At the ML-r2SCAN with HSE06 band edges level, the ErSi–4H-SiC(000-1) interface (remark: this method failed a lab check; 4f levels left out) shows an n-type SBH of 2.24 eV.
According to ML-r²SCAN, RhNaO2 (R-3m, #166) (remark: without LO-TO splitting) has a top zone-centre optical mode of 541 cm⁻¹.
At the ML-r2SCAN+rVV10 level, the CuInS2(101)/CoB(210) interface (remark: this method failed a lab check) shows a W_sep of 1.56 J m-2.
According to ML-r²SCAN, AgZn3Ti2KO8 (C2/c, #15) has an effective mass of a hole (m*_h) of 5.4 m_e.